# A fitted model's guesses for possibly hypothetical materials

1. monoclinic TbTaO4 (C2/c), evaluated at temperature T = 300 K: ML-r2SCAN lattice heat diffusivity 2.25 mm²/s
2. Ga3Cu2SiHgS7 (I-42m), at 300 K: ML-r2SCAN lattice heat diffusivity 0.65 mm²/s
3. triclinic Rb3K2IO6 (P-1), evaluated at temperature T = 300 K: ML-r2SCAN lattice heat diffusivity 0.52 mm²/s
4. rhombohedral CaMg4CoSe6 (R3m), evaluated at temperature T = 300 K: ML-r2SCAN lattice heat diffusivity 1.99 mm²/s
5. NH4NO3 phase II, evaluated at temperature T = 300 K: ML-r2SCAN lattice heat diffusivity 1.05 mm²/s
6. rhombohedral TlSbS3 (R-3), evaluated at temperature T = 300 K: ML-r2SCAN+rVV10 lattice heat diffusivity 0.92 mm²/s
7. hexagonal Ba3SbN (P63/mmc), evaluated at temperature T = 300 K: ML-r2SCAN+rVV10 lattice heat diffusivity 1.27 mm²/s
8. ZnLaNS (R3m), at 300 K: ML-r2SCAN lattice heat diffusivity 2.31 mm²/s
9. BaCa5As4 (C2/m), at 300 K: ML-r2SCAN+rVV10 lattice heat diffusivity 1.03 mm²/s
10. orthorhombic Na3BeAlGe2O8 (P21212), evaluated at temperature T = 300 K: ML-r2SCAN lattice heat diffusivity 1.59 mm²/s
11. cubic Na3AsSe4 (Pm-3n), evaluated at temperature T = 300 K: ML-r2SCAN lattice heat diffusivity 0.40 mm²/s
12. triclinic YErCl6O24 (P1), evaluated at temperature T = 300 K: ML-r2SCAN lattice heat diffusivity 0.388 mm²/s